Values estimated by a neural network for possibly hypothetical materials:

formula	space group	functional	reflectance (633 nm) [%]
Y5In5Sb4As4Se2	P4mm	ML-r²SCAN+rVV10	43.2